Machine-learning estimates, not calculations

Calculations on I4/mmm Y2BiO2(001) on P42/mnm RuO2(110) with estimated r²SCAN+rVV10 yield a separation work of 3.37 J/m2.

Calculations on TaTe4(100) (P4/mcc)/Tl(10-10) (P63/mmc) with estimated r²SCAN+rVV10 yield a separation work of 0.65 J/m2.

With estimated r²SCAN+rVV10, we obtain for Cmc21 BaMgF4(010) on Pnma SrSnO3(001) a separation work of 0.99 J/m2.

With estimated r²SCAN+rVV10, we obtain for SrAg5(10-10) (P6/mmm)/MgF2(101) (P42/mnm) (remark: this method failed a lab check: work of separation) a separation work of 0.89 J/m2.

Calculations on Ni(111) (Fm-3m)/ZrIr3(100) (Pm-3m) with estimated r²SCAN+rVV10 yield a separation work of 4.79 J/m2.

Calculations on Im-3m W(110) on P42/mnm ZnF2(100) with estimated r²SCAN+rVV10 (remark: this method failed a lab check: work of separation) yield a separation work of 2 J/m2.

With estimated r²SCAN+rVV10, we obtain for Hf(10-10) (P63/mmc)/InBi(001) (P4/nmm) a separation work of 2.05 J/m2.

With estimated r²SCAN+rVV10, we obtain for SrHg(100) (Pm-3m)/YRh2(100) (Fd-3m) a separation work of 2.3 J/m2.

With estimated r²SCAN+rVV10, we obtain for Hf2Ge(112) (I4/mcm)/BeSe(110) (F-43m) (remark: this method failed a lab check: work of separation) a separation work of 1.47 J/m2.

With estimated r²SCAN+rVV10, we obtain for Mg(0001) (P63/mmc)/K3AuO(110) (Pm-3m) (remark: this method failed a lab check: work of separation) a separation work of 0.26 J/m2.

With estimated r²SCAN+rVV10, we obtain for I-42m V3S(101) on C2/c BiVO4(110) (remark: this method failed a lab check: work of separation) a separation work of 2.36 J/m2.

With estimated r²SCAN+rVV10, we obtain for Sn(100) on Ti2N(110) (anti-rutile structure) (remark: this method has passed no lab check, and failed one on pairs that react) an ideal work of separation (W_sep) of 2.7 J/m2.

Calculations on Mo3B2(201) (P4/mbm)/CdS(110) (F-43m) with estimated r²SCAN+rVV10 (remark: this method failed a lab check: work of separation) yield a separation work of 1.75 J/m2.

With estimated r²SCAN+rVV10, we obtain for Fm-3m TiN(100) on I4/mmm La2BiO2(103) a separation work of 1.14 J/m2.

Calculations on Nb3Sn(111) (Pm-3n)/C(0001) (P63/mmc) with estimated r²SCAN+rVV10 yield a separation work of 0.88 J/m2.

Calculations on NbAs(103) (I41md)/Y2O3(110) (Ia-3) with estimated r²SCAN+rVV10 (remark: this method failed a lab check: work of separation) yield a separation work of 1.27 J/m2.